Surrogate-model predictions for materials that may not exist (not first-principles results)

With ML-r2SCAN, we obtain for Mg3Zn2Ga9 (space group Immm) a formation energy of -0.03 eV/atom.

With ML-r²SCAN+rVV10, we obtain for amorphous ZrO2-La2O3-Ga2O3-TiO2 (molar ratio 53.8:13.1:11.9:21.2) (remark: a learned potential made the glass) a Young's modulus of 114 GPa.

With ML-r²SCAN+rVV10 with HSE06 band edges, we obtain for a Cu monovacancy (VCu) in Cu2CdGeTe2Se2 (space group C2) (optimal growth conditions for forming the defect) (remark: further charges may be stable) a formation energy with Fermi level in mid gap of 0.11 eV.

With ML-r²SCAN with HSE06's shift, we obtain for amorphous SnO2-Al2O3-ZrO2-ZnO (molar ratio 71.3:14.9:8:5.7) (remark: a learned potential made the glass; this method failed a lab check) a predicted Tauc gap of 2.93 eV.

Calculations on Sc3Mg2Ga9 (space group Immm) with ML-r²SCAN+rVV10 yield a predicted band gap of 0.00 eV.

With ML-r²SCAN with HSE06's shift, we obtain for amorphous Ti42Cr32La26 oxide (remark: a learned potential made the glass; this method failed a lab check) a predicted Tauc gap of 3.89 eV.

Calculations on BaAg3Al2 (space group Cmcm) with ML-r2SCAN yield a plasma frequency of 3.24 eV.

Calculations on Ca2Sc6O11 (space group Pnnm) with ML-r²SCAN0 yield a static dielectric constant of 17.7.